| Formula | Space group | Case | Functional | Remark | Result |
|---|---|---|---|---|---|
| F-43m ZnSe(110) on R-3m LaCuO2(11-20), fit 2 | - | - | ML-r2SCAN+rVV10 with HSE06 band edges | - | band offset VBM(ZnSe) − VBM(LaCuO2) 0.51 eV |
| Be5Au on Ga2AsSb(110) | - | - | ML-r2SCAN | - | areal energy density of the interface 0.86 J m-2 |
| Ir3MnMo3Ni | #8 | - | ML-r2SCAN | - | B0 272 GPa |
| amorphous SiO2/HfO2 with an oxide layer of 75% W and 25% Sn | - | - | ML-r2SCAN | a learned potential made the glass; this method failed a lab check; the HfO2 is largely crystalline | ΔVT -0.245 V |
| cubic HfC(100) on top of cubic Si(111), coincidence cell 2 | - | - | ML-r2SCAN+rVV10 | this method failed a lab check | work of separation (WoS) 2.28 J m-2 |
| AcY2Sn3 | P6/mmm | - | ML-r2SCAN | - | ρ(300 K) 52 micro-ohm cm |
| LaPt5 on Si(110), with segregated Pt | - | - | ML-r2SCAN with HSE06 band edges | this method failed a lab check | electron Schottky barrier 0.72 eV |
| MgHg2Te3 | Imm2 | - | ML-r2SCAN | - | electron effective mass m* 0.066 m_e |
| CrMn2S6 | #12 | - | ML-r2SCAN+rVV10 | - | modulus of rigidity (G) 20.7 GPa |
| InSb/Al0.625In0.375Sb heterojunction, (001) orientation, at the in-plane lattice constant of In0.625Ga0.375Sb | - | - | ML-HSE06 + SOC | this method failed a lab check | band offset CBM(In0.375Al0.625Sb) − CBM(InSb) 0.67 eV |
| Ca3PbSe4 | Pm-3m | - | ML-r2SCAN and r2SCAN+rVV10 | - | ε_inf 8.01 |
| X1 oxyorthosilicate-type La2SiO5(100) covered by Pt(001) | - | - | ML-r2SCAN+rVV10 | this method failed a lab check | interfacial cleavage energy 1.31 J m-2 |
| sodium cyanamide | #31 | - | ML-r2SCAN+rVV10 | - | modulus of rigidity (G) 16.4 GPa |
| LiCrGe2Se2S4 | P-1 | - | ML-r2SCAN | - | static εr 9.6 |
| bilayer of NiTi2Te2 | - | - | ML-r2SCAN+rVV10 | this method failed a lab check | reversible work of separation per unit interface area 0.365 J m-2 |
| fcc Ag(111) on top of trigonal AgScSe2(10-12) | - | - | ML-r2SCAN+rVV10 with HSE06 band edges | this method failed a lab check | electron Schottky barrier 0.54 eV |
| rock salt-type LiF(110) covered by Fe(110) | - | - | ML-r2SCAN+rVV10 | this method failed a lab check | interfacial cleavage energy 0.72 J m-2 |
| C4H10Ag2I2N2 | #15 | - | ML-r2SCAN+rVV10 | - | electron effective mass m* 0.74 m_e |
| BBe3InP4 | #215 | - | ML-r2SCAN | - | estimated Eg 0.52 eV |
| P63/mcm Ti5Si3(10-11) on Fm-3m SrO(100) | - | - | ML-r2SCAN+rVV10 with HSE06 band edges | this method failed a lab check | electron Schottky barrier 0.53 eV |
| MgP2Rb2S6 | #58 | - | ML-r2SCAN+rVV10 | - | modulus of rigidity (G) 12.4 GPa |
| Ga22H38O6 | #12 | - | ML-r2SCAN+rVV10 | - | electron effective mass m* 1.06 m_e |
| 1L-MoSe2/ZrSiS | - | - | ML-r2SCAN+rVV10 with HSE06 band edges | this method failed a lab check | electron Schottky barrier 1.06 eV |
| Bi2CsTl12Zn3 | #63 | - | ML-PBEsol | - | ρ(300 K) 86 micro-ohm cm |
| Ca3IrO6 | R-3 | Ca and Ir on each other's sites, charge: 0 | ML-r2SCAN | - | formation energy of a pair of neighbouring anti-site defects 4.93 eV |
| BaGe0.5Sn0.5O3/KTaO3 heterojunction, (001) orientation, at the in-plane lattice constant of NaNbO3 | - | - | an ML model of a dielectric-dependent hybrid + SOC | this method failed a lab check | band offset VBM(BaSn0.5Ge0.5O3) − VBM(KTaO3) 0.24 eV |
| ZrNi2Ga on Cd2SeTe(001) | - | - | ML-r2SCAN with HSE06 band edges | this method failed a lab check | electron Schottky barrier -0.13 eV |
| 1L-ZrSe2/AuIn2(111) | - | - | ML-r2SCAN+rVV10 with HSE06 band edges | this method failed a lab check | electron Schottky barrier 0.24 eV |
| H6NiV2 | #71 | - | ML-r2SCAN | - | B0 123 GPa |
| MgNb2O12Si4 | #5 | T/K = 300 | ML-r2SCAN+U | - | isotope-pure lattice thermal conductivity (LTC) 5.9 W/(m K) |
| Br in Cu at 500 K | - | - | ML-r2SCAN | - | intergranular segregation free energy -1.15 eV |
| Cd4Mg4Sr3Zn9 | #176 | - | ML-r2SCAN+rVV10 | - | ΔEf -0.18 eV/atom |